Surrogate-model predictions

Ba₃Nb₂O₈(01-12) with a BiTi₈O₇(010) overlayer / estimated r2SCAN+rVV10 (remark: this method failed a lab check: work of separation) / work of separation: 1 J/m²
ThO₂(111) with a PbI₂(0001) overlayer / estimated r2SCAN+rVV10 / work of separation: 0.3 J/m²
Pnma PdSi(011) on P63/mmc Mo2GaC(0001) / estimated r2SCAN+rVV10 / work of separation: 3.9 J/m²
SrMg(100) with a Fe₃O₄(111) overlayer / estimated r2SCAN+rVV10 / work of separation: 2.6 J/m²
LaPb₃(110) with a Nb₅Se₄(100) overlayer / estimated r2SCAN+rVV10 / work of separation: 0.9 J/m²
Li(110) on W2C(101) (ζ-Fe2N structure) / estimated r2SCAN+rVV10 (remark: this method has passed no lab check, and failed one on pairs that react) / work of separation: 2.6 J/m²
InS(010) with an As₂Se₃(010) overlayer / estimated r2SCAN+rVV10 / work of separation: 0.3 J/m²
Nb₅Se₄(110) with a Nb₃Se₄(11-20) overlayer / estimated r2SCAN+rVV10 / work of separation: 0.6 J/m²